Machine-learning estimates, not calculations

zinc-blende GaP, complex of F replacing a P atom and a Ga vacancy by ML-predicted HSE06 → binding energy (positive if they attract) (between neutral defects) 3.7 eV
wurtzite GaN, substitutional C on the Ga sublattice next to Ti replacing a Ga atom by estimated HSE06 → pair binding energy (C_Ga(+1) + Ti_Ga(0) → C_Ga–Ti_Ga(+1)) 0.43 eV
α-Al2O3 (R-3c), Be on Al's site next to a vacancy of Al by surrogate HSE06 → binding energy (positive if they attract) (Be_Al(+1) + v_Al(+2) → Be_Al–v_Al(+3)) 0.23 eV
polar orthorhombic HfO2, Lu replacing a Hf atom paired with a vacancy on the Hf site by ML-estimated HSE06 → E_B (neutral) 0.83 eV